Estimates, from a fitted model

# ML-estimated lattice thermal conductivity [W/m·K]; ML-estimated volume per atom [Å³/atom]; ML-estimated heat of formation [eV/atom]
Cu3SnP7, 3.94, 17.91, -0.16
Ca3AsP2, 3.05, 24.8, -1.20
Sr(BTe2)2, 1.21, 27.9, -0.44
P2Se3O11, 4.10, 13.15, -1.51
YbBe2As2, 9.2, 17.37, -0.75
TaSiCo2, 11.4, 12.42, -0.50
Sr0.94Fe4Sb10.872As1.208, 1.70, 22.2, -0.21
SrLi6H4O2, 3.48, 9.76, -1.18
PbPt5As, 1.39, 16.69, -0.24
cubic Zr0.3Sc0.7Al3 (space group Pm-3m), 9.6, 17.48, -0.49
La4PbSe7, 1.01, 26.9, -1.95
Cs2Ge3HgTe8, 0.340, 37.0, -0.42
Cu3SiP7, 5.6, 16.96, -0.22
DySn6Ru6, 2.79, 18.55, -0.30
LuNiIn, 4.05, 19.25, -0.53
ZrInSe, 4.14, 21.5, -1.05